Estimated by a model fitted to DFT

ML-HSE06 gives the first-neighbour pair formed by S on the Se sublattice and B at a site normally held by Zn in sphalerite ZnSe a binding energy (Fermi level at mid-gap) of 0.09 eV.